Machine-learning estimates, not calculations

Task: estimate the ML-predicted r2SCAN+rVV10 result for YAg(110) covered by Mo$_3$Ga(110).
Answer: work of separation 3.25 J/m²

Task: estimate the ML-predicted r2SCAN+rVV10 result for manganese sulfide (100) covered by bismuth(01$\bar{1}$2) (remark: this method failed a lab check: work of separation).
Answer: work of separation 0.45 J/m²

Q: What does ML-predicted r2SCAN+rVV10 give for I222 Ag2BaSnSe4(001) on P21/m Zn3Mo2O9(001)?
A: The work of separation is 1.12 J/m².

Q: What does ML-predicted r2SCAN+rVV10 give for Im-3m Ta(100) on P-3m1 Sc2C(0001)?
A: The work of separation is 2.56 J/m².

Q: What does ML-predicted r2SCAN+rVV10 give for Ta$_3$AlC$_2$(0001) covered by LiPd(0001)?
A: The work of separation is 4.1 J/m².

Q: What does ML-predicted r2SCAN+rVV10 give for tin selenide (100) (Pnma) covered by PtSn(10$\bar{1}$1) (remark: this method failed a lab check: work of separation)?
A: The work of separation is 1.21 J/m².

Task: estimate the ML-predicted r2SCAN+rVV10 result for Nb$_2$B$_3$(111) covered by TaNi$_2$(110).
Answer: work of separation 4.31 J/m²

Q: What does ML-predicted r2SCAN+rVV10 give for Zr$_3$AlN(001) covered by TiTc(110)?
A: The work of separation is 3.74 J/m².

Task: estimate the ML-predicted r2SCAN+rVV10 result for NbRu(111) covered by Pt$_2$Ge(10$\bar{1}$1).
Answer: work of separation 4.32 J/m²

Task: estimate the ML-predicted r2SCAN+rVV10 result for lithium zinc nitride (100) covered by trimolybdenum silicide (100) (remark: this method failed a lab check: work of separation).
Answer: work of separation 3.38 J/m²

Task: estimate the ML-predicted r2SCAN+rVV10 result for Cmcm TiSi2(001) on P6/mmm ScB2(11-20).
Answer: work of separation 3.21 J/m²

Q: What does ML-predicted r2SCAN+rVV10 give for bismuth dioxide (11$\bar{1}$) covered by Pt$_5$Se$_4$(001) (remark: this method failed a lab check: work of separation)?
A: The work of separation is 0.63 J/m².

Q: What does ML-predicted r2SCAN+rVV10 give for TiPtGe(100) covered by bismuth indate (110)?
A: The work of separation is 1.67 J/m².

Q: What does ML-predicted r2SCAN+rVV10 give for P4/mbm Hf3Si2(100) on Pnma IrSi(011)?
A: The work of separation is 3.6 J/m².

Task: estimate the ML-predicted r2SCAN+rVV10 result for niobium gallium carbide (0001) covered by tungsten disilicide (110).
Answer: work of separation 5.03 J/m²

Q: What does ML-predicted r2SCAN+rVV10 give for rhombohedral germanium telluride (11$\bar{2}$0) covered by ruthenium dioxide (101) (remark: this method failed a lab check: work of separation)?
A: The work of separation is 0.98 J/m².

Q: What does ML-predicted r2SCAN+rVV10 give for ytterbium(110) covered by dysprosium dihydride (110)?
A: The work of separation is 1.72 J/m².

Q: What does ML-predicted r2SCAN+rVV10 give for trigonal silica(10$\bar{1}$0) covered by cadmium diarsenide (100)?
A: The work of separation is 1.3 J/m².

Q: What does ML-predicted r2SCAN+rVV10 give for Fm-3m Co(100) on R-3c Zr3O(10-11)?
A: The work of separation is 3.77 J/m².

Task: estimate the ML-predicted r2SCAN+rVV10 result for dinickel boride (110) covered by HfSiS(001).
Answer: work of separation 2.06 J/m²

Task: estimate the ML-predicted r2SCAN+rVV10 result for P4/mmm CoPt(100) on R-3c MgCO3(10-14) (remark: this method failed a lab check: work of separation).
Answer: work of separation 0.62 J/m²

Q: What does ML-predicted r2SCAN+rVV10 give for cadmium germanium arsenide (110) covered by rhombohedral indium monoselenide (0001)?
A: The work of separation is 0.21 J/m².

Q: What does ML-predicted r2SCAN+rVV10 give for lithium(110) covered by technetium(0001)?
A: The work of separation is 2.27 J/m².

Task: estimate the ML-predicted r2SCAN+rVV10 result for strontium pyroniobate (010) covered by iron palladium (001) (remark: this method failed a lab check: work of separation).
Answer: work of separation 1.43 J/m²